Neural-network predictions for materials that may not exist:

51.5Al2O3-30.3GeO2-18.2TiO2 glass (mol%) / ML-r2SCAN (remark: a learned potential made the glass) / static dielectric constant: 10.0
LaHCl2 (P63/mmc) / ML-r²SCAN+D4 / estimated band gap: 4.69 eV
(1 1 0)-oriented Pd4Zn9 surface (I-43m, #217) / ML-r2SCAN / work function: 4.44 eV
film of Fm-3m YSb(100) on I4/mmm Tb2O2Te(101), fit 2 / ML-r²SCAN+rVV10 with HSE06 band edges (remark: this method failed a lab check; 4f levels left out) / electron barrier: 0.94 eV
(0 1 0)-oriented Zn(NO3)2·2H2O surface (P21/c, #14), from the bulk band edges / ML-HSE06 / ionization energy: 8.98 eV
SrCd(CO3)2 (R-3), at 300 K / ML-r2SCAN / isotopically pure lattice thermal conductivity: 2.20 W/(m K)
Fm-3m ZrC(100) on Fm-3m Rb2TeCl6(100) / ML-r²SCAN+rVV10 (remark: this method failed a lab check) / work of separation: 0.20 J/m²
CdZnTe2(001)/NiSb interface / ML-r2SCAN / interface energy: 0.82 J/m²